Learned estimates of DFT results for known or invented materials (not simulated directly):

formula  symmetry  method  remark  result
tetragonal Cu2HgSiTe4(001) deposited on rhombohedral LiRhO2(10-14)  -  ML-r²SCAN+rVV10  this method failed a lab check  work per unit area to separate the interface into two free surfaces 1.0 J/m^2
rutile-structured TiO2(101) covered by NiAl(110)  -  ML-r²SCAN+rVV10 with HSE06 band edges  -  n-type barrier height 0.4 eV
SiCaZrON glass (29.9 at.% Si, 8.1 at.% Ca, 2.4 at.% Zr, 33.4 at.% O and 26.2 at.% N)  -  ML-r²SCAN with HSE06's shift  a learned potential made the glass; this method failed a lab check  estimated Tauc band gap 4.2 eV
LaGaO3–SrHfO3 heterointerface, coherently strained to (001)-oriented SrTiO3  -  an ML model of a dielectric-dependent hybrid + spin-orbit coupling  this method failed a lab check  CBO (SrHfO3 − LaGaO3) 0.3 eV
BiSc3B4O12  R32  ML-r2SCAN meta-GGA  -  ion-clamped dielectric constant 3.8
PbZnNiO4  Imma  ML-r²SCAN+U  -  G-modulus 55 GPa
GeTeSe  R-3m  ML-r²SCAN+U+rVV10  -  estimated energy band gap 0.0 eV
ScPd2Ga/CdZnTe2(110) Schottky contact  -  ML-r2SCAN meta-GGA  -  interfacial energy σ 0.3 J/m^2